ML-HSE06 gives a (021)-oriented ordered In<sub>0.125</sub>Al<sub>0.875</sub>N surface (space group Cm) (from the bulk band edges) an E<sub>vac</sub> − E<sub>CBM</sub> of 1.91 eV.